Approximate values from a learned model (not simulated directly):

In (101) deposited on Bi2O3 (−101)
functional: ML-r²SCAN+rVV10 with HSE06 band edges
barrier height Φ_Bn: 1.21 eV

ZnCdSe (Zn fraction 0.125)/ZnMgSe (Zn fraction 0.125) heterojunction grown on InP(001)
functional: ML-HSE06 + SOC
remark: this method failed a lab check
conduction-band edge of the second layer above that of the first layer: 1.12 eV

phosphorus in cobalt at 800 K
functional: ML-DFT-r2SCAN
grain-boundary segregation free energy ΔG_seg: -0.84 eV

film of Pd3P on AlN (0001)
functional: ML-DFT-r2SCAN
areal energy density of the interface: 1.89 J m⁻²

rhombohedral YFeCo2(21-34) surface [R-3m]
functional: ML-DFT-r2SCAN
E_vac − E_F: 3.54 eV

ScAlN2 [Pmc21], Cr on Al's site
functional: ML-DFT-HSE06
remark: further charges may be stable
(0/+1) charge transition level above the VBM: 2.13 eV

ZnO–Al2O3–SnO2 glass (94.9 mol% ZnO, 2 mol% Al2O3, 3.1 mol% SnO2)
functional: ML-r²SCAN+rVV10
remark: a learned potential made the glass
density: 5.46 g/cm^3

cubic Ba8Tc4Sc3O18 [Pm-3m]
functional: ML-DFT-r2SCAN
formation energy: -2.81 eV per atom

monoclinic Co5Ga [C2/m]
functional: ML-DFT-r2SCAN
Drude plasma energy ħΩ_p: 5.93 eV

BaNa4Si5NiO14 [P1]
functional: ML-DFT-r2SCAN
predicted bandgap: 2.58 eV

Fm-3m YSb (100)/R3c BiFeO3 (11-20) interface
functional: ML-r²SCAN+rVV10 with HSE06 band edges
remark: this method failed a lab check
barrier height Φ_Bn: 0.82 eV

K2Mo3I8·H2O [Cm]
functional: ML-r²SCAN and r²SCAN+rVV10
optical permittivity ε_opt: 4.83

hexagonal Gd6In9Co36Pd24Ru5 [P-62m]
functional: ML-DFT-r2SCAN
Drude plasma energy ħΩ_p: 2.76 eV

P63/mmc BN (0001)/P-4m2 HgZnTe2 (100) [zincblende (110)] heterointerface, coincidence cell 2
functional: ML-r²SCAN+rVV10 with HSE06 band edges
valence-band edge of the film above that of the substrate: -1.69 eV

AgNbO3/SrTiO3 heterojunction grown on NaNbO3(001)
functional: an ML model of a dielectric-dependent hybrid + SOC
remark: this method failed a lab check
valence-band edge of the first layer above that of the second layer: 0.72 eV

InGaP (In fraction 0.3125)/InGaP (In fraction 0.6875) heterojunction grown on In0.375Al0.625As(001)
functional: ML-HSE06 + SOC
remark: this method failed a lab check
valence-band edge of the first layer above that of the second layer: 0.15 eV